Wherever a method is named below, the value is a machine-learned estimate of what it would give, not a calculation or measurement. Some random noise has been added.

System: a single Ru interstitial added to a vacant site bordered by two Si in substitutional positions in diamond-cubic Ge; functional: surrogate DFT-HSE06; interstitial detachment energy (cost of moving the added interstitial far from the cluster, all species neutral): about 4.7 eV.
The table lists the surrogate DFT-HSE06 complex binding energy (positive = bound) for neutral defects for the Cu-Co pair (Cu_Si–Co_Si) in zinc-blende SiGe (ordered alloy) as 0.38 eV.
Surrogate DFT-HSE06 E_bind (energy cost of separating the pair) for neutral pair from neutral constituents for B_i–Se_Ge in germanium (Ge): about 2.33 eV.
Modelling an interstitial sodium atom next to carbon at the germanium position (Na_i–C_Ge) in zinc-blende Si0.5Ge0.5 (an ordered alloy) with surrogate DFT-HSE06, one finds that the pairing energy (> 0 is attractive) for neutral defects is -0.1 eV.
The table lists the surrogate DFT-HSE06 attachment energy (one extra neutral interstitial joining a neutral cluster, positive if bound) for a single Co interstitial trapped by a complex of one vacancy and two Si on adjoining lattice sites in α-germanium as 4.3 eV.
According to surrogate DFT-HSE06, the neutral-interstitial binding energy for a single C interstitial trapped by a vacancy with one Be on neighbouring lattice sites in diamond-cubic Ge (No. 227) equals about 4.9 eV.
